Estimates for ideal, clean interfaces

Pnma Ca3AsN(110) on Fm-3m CaF2(111); estimated r2SCAN+rVV10; work of interfacial separation: 0.5 J/m²
P6/mmm NdGa2(0001) on P63/mmc K3P(0001); estimated r2SCAN+rVV10 (remark: this method failed a lab check: work of separation); work of interfacial separation: 0.67 J/m²